Estimated by a model fitted to DFT

Within ML-estimated r2SCAN+rVV10, a tetragonal Mo2N (001)/tetragonal Gd2BiO2 (001) stack is found to have a work of separation of 2.67 J/m².

Within ML-estimated r2SCAN+rVV10, a hexagonal Ni3N (0001)/cubic Na (111) stack is found to have a work of separation of 1.96 J/m².

Within ML-estimated r2SCAN+rVV10, a hexagonal ThIr5 (10-10)/tetragonal ZnCN2 (100) stack (remark: this method failed a lab check: work of separation) is found to have a work of separation of 1.78 J/m².

Within ML-estimated r2SCAN+rVV10, a cubic Fe (100)/hexagonal HfB2 (10-11) stack is found to have a work of separation of 4.26 J/m².

a cubic HfW2 (111)/cubic LaRu2 (111) stack was studied in ML-estimated r2SCAN+rVV10, where its work of separation equals 5.17 J/m².

Within ML-estimated r2SCAN+rVV10, an orthorhombic ZrGe (001)/hexagonal Mg (0001) stack is found to have a work of separation of 1.67 J/m².

Within ML-estimated r2SCAN+rVV10, Pm-3m LiTl(110) on F-43m CuCl(110) (remark: this method failed a lab check: work of separation) is found to have a work of separation of 0.92 J/m².

Within ML-estimated r2SCAN+rVV10, Pm-3n V3Ge(100) on P63/mmc Tl(0001) is found to have a work of separation of 1.75 J/m².

Within ML-estimated r2SCAN+rVV10, a cubic NdSb (100)/hexagonal Ti2GaN (10-11) stack is found to have a work of separation of 1.5 J/m².

a monoclinic Ir4Si5 (100)/cubic Pt (111) stack was studied in ML-estimated r2SCAN+rVV10, where its work of separation equals 3.65 J/m².

Within ML-estimated r2SCAN+rVV10, a tetragonal NbAs (103)/rhombohedral KBiS2 (11-20) stack (remark: this method failed a lab check: work of separation) is found to have a work of separation of 0.66 J/m².

Within ML-estimated r2SCAN+rVV10, Al3Sc(111) on RuSi(110) (caesium chloride structure) (remark: this method has passed no lab check, and failed one on pairs that react) is found to have a work of separation of 2.98 J/m².

a cubic Co3O4 (110)/cubic CaF2 (110) stack was studied in ML-estimated r2SCAN+rVV10, where its work of separation equals 1.19 J/m².

P63/mmc Ti2InN(0001) on Pm-3m ErMg(111) was studied in ML-estimated r2SCAN+rVV10, where its work of separation equals 3.29 J/m².

Within ML-estimated r2SCAN+rVV10, a tetragonal In (001)/tetragonal MoO2 (100) stack is found to have a work of separation of 0.75 J/m².

Within ML-estimated r2SCAN+rVV10, a cubic TiC (100)/tetragonal Cu2CdSiTe4 (001) stack (remark: this method failed a lab check: work of separation) is found to have a work of separation of 1.04 J/m².

Within ML-estimated r2SCAN+rVV10, a cubic Fe4N (100)/cubic Cu (111) stack is found to have a work of separation of 3.65 J/m².

Within ML-estimated r2SCAN+rVV10, a cubic SmRh (100)/cubic NaF (100) stack (remark: this method failed a lab check: work of separation) is found to have a work of separation of 0.72 J/m².

Pm-3n Nb3Sn(100) on Cmcm Ca3VN3(100) was studied in ML-estimated r2SCAN+rVV10 (remark: this method failed a lab check: work of separation), where its work of separation equals 1.51 J/m².

Within ML-estimated r2SCAN+rVV10, Pm-3m TmAu(111) on Pm-3m TaIr3(111) is found to have a work of separation of 3.59 J/m².

a cubic BeSe (100)/trigonal SrMg2As2 (0001) stack was studied in ML-estimated r2SCAN+rVV10, where its work of separation equals 1.08 J/m².

Within ML-estimated r2SCAN+rVV10, a tetragonal SnO (001)/tetragonal Ba2CaWO6 (110) stack is found to have a work of separation of 0.4 J/m².

P213 PtAl(110) on Fm-3m Co2FeAl(110) was studied in ML-estimated r2SCAN+rVV10, where its work of separation equals 3.48 J/m².

Within ML-estimated r2SCAN+rVV10, a tetragonal TiAl (001)/tetragonal Zr3Ge (100) stack is found to have a work of separation of 3.75 J/m².